Surrogate-model predictions

Crystal, Functional, Work of separation [J/m²]
AuSn4 (001)/Ti3B4 (001) junction, ML-r²SCAN+rVV10, 2.2
ZrTe3 (10-1)/LaRu2 (110) junction, ML-r²SCAN+rVV10, 2.5